Estimates for ideal, clean interfaces

TaN (11-20) [P-6m2]/AlP (111)A [F-43m] stack by ML-predicted r2SCAN+rVV10 (remark: this method failed a lab check: work of separation) → work of separation per unit area 2.22 J m-2
PrHg (110) [Pm-3m]/SnO2 (100) [P4_2/mnm] stack by ML-predicted r2SCAN+rVV10 (remark: this method failed a lab check: work of separation) → work of separation per unit area 2.83 J m-2
Co2Si (101) [Pnma]/MoC (10-11) [P-6m2] stack by ML-predicted r2SCAN+rVV10 → work of separation per unit area 4.79 J m-2
PtGe (101) [Pnma]/Co2FeAl (110) [Fm-3m] stack by ML-predicted r2SCAN+rVV10 → work of separation per unit area 3.24 J m-2
Zr2InN (0001) [P6_3/mmc]/Ta3B2 (110) [P4/mbm] stack by ML-predicted r2SCAN+rVV10 → work of separation per unit area 4.93 J m-2
Fm-3m Th(100) on P-6m2 TaN(10-11) by ML-predicted r2SCAN+rVV10 → work of separation per unit area 3.1 J m-2
Ti-terminated Ti3SiC2 (0001) covered by Be (0001) by ML-predicted r2SCAN+rVV10 (remark: this method has passed no lab check, and failed one on pairs that react) → interface separation energy 4.3 J m-2
FePt (100) [P4/mmm]/RbDyO2 (10-11) [R-3m] stack by ML-predicted r2SCAN+rVV10 (remark: this method failed a lab check: work of separation) → work of separation per unit area 0.64 J m-2
AlNbO4 (110) [C2/m]/Zn2V2O7 (021) [C2/m] stack by ML-predicted r2SCAN+rVV10 → work of separation per unit area 1.17 J m-2
Im-3m Ta(110) on P-4m2 InGaSb2(001) [zincblende (100)] by ML-predicted r2SCAN+rVV10 (remark: this method failed a lab check: work of separation) → work of separation per unit area 2.57 J m-2
Ti5Si3 (10-10) [P6_3/mcm]/TaNi2 (001) [I4/mmm] stack by ML-predicted r2SCAN+rVV10 → work of separation per unit area 4.62 J m-2
CoSi (110) [P2_13]/NaBr (100) [Fm-3m] stack by ML-predicted r2SCAN+rVV10 (remark: this method failed a lab check: work of separation) → work of separation per unit area 0.36 J m-2
TaN (10-10) [P-62m]/Ta3N5 (001) [Cmcm] stack by ML-predicted r2SCAN+rVV10 (remark: this method failed a lab check: work of separation) → work of separation per unit area 3.67 J m-2
Hf5Si3 (10-10) [P6_3/mcm]/ZnO (11-20) [P6_3mc] stack by ML-predicted r2SCAN+rVV10 (remark: this method failed a lab check: work of separation) → work of separation per unit area 2.98 J m-2
Pm-3m LaMg(100) on Pca21 PtGeSe(010) by ML-predicted r2SCAN+rVV10 (remark: this method failed a lab check: work of separation) → work of separation per unit area 2.2 J m-2
Fe3Al (110) [Fm-3m]/Ca2V2O7 (001) [P-1] stack by ML-predicted r2SCAN+rVV10 (remark: this method failed a lab check: work of separation) → work of separation per unit area 1.76 J m-2